formula  space group  theory  rms Fermi velocity [×10⁵ m/s]
Y3Zn4PdPt  I4/mmm  ML-r²SCAN  4.10
Y3Pd12Ga  P4/mmm, No. 123  ML-r²SCAN  3.55
KSb2F8  C2/m  ML-r²SCAN  3.27
Y3Co7Sn2  R-3m, No. 166  ML-r²SCAN  2.18
Ca4Ru2Cd3  C2/m, No. 12  ML-r²SCAN  3.83
WNi4Pd3  I4/mmm, No. 139  ML-r²SCAN  2.99
Ba5CaAu5  C2/m, No. 12  ML-r²SCAN  3.66
IrCuGa5  P4/mmm  ML-r²SCAN  8.7
Y2Pt3Si5  Ibam, No. 72  ML-r²SCAN  5.24
BaSrSn3  Cmcm  ML-r²SCAN  5.03
WFe4  C2/m, No. 12  ML-r²SCAN  4.03
Ti3CS3  P21/m  ML-r²SCAN  3.30
Ho2CoGe2  C2/m, No. 12  ML-r²SCAN  2.33
Ca2Ta3Cu2Mo11  P4/mmm, No. 123  ML-r²SCAN  4.12
K2Al18In3Fe10Pd27  I4mm, No. 107  ML-r²SCAN  4.48
B2Ni3Si5  Cmc2_1, No. 36  ML-r²SCAN  5.15
Sc4SnAlTe2  P2/m, No. 10  ML-r²SCAN+rVV10  4.40
Sm5Sb2Au5  C2/m, No. 12  ML-r²SCAN  3.53
Hf2MnGe2  P4/mbm  ML-r²SCAN  3.49
ZrTa4W5  P4/mmm, No. 123  ML-r²SCAN  5.69
Ca2NiCu3Ga4  P-4m2, No. 115  ML-r²SCAN  6.88
Y2LaO2  I4/mmm, No. 139  ML-r²SCAN  3.68
Ir2GaSi  Pmmn  ML-r²SCAN  7.9
Sc4LaNb5  Imm2, No. 44  ML-r²SCAN  2.34
Sr4PdAu  C2/c  ML-r²SCAN  3.78
Sr2RhInN  P4/mmm, No. 123  ML-r²SCAN  5.69
Ba2RhSn  R3m  ML-r²SCAN+rVV10  3.30
LaMg4Zn2  P42/mnm  ML-r²SCAN  4.59
Ca2V5S9  P4/mmm, No. 123  ML-r²SCAN+U  1.61
Hf2VAg  P1, No. 1  ML-r²SCAN  2.05
ScAgRe  Imma, No. 74  ML-r²SCAN  4.40
Rh5SnB2  Immm, No. 71  ML-r²SCAN  3.76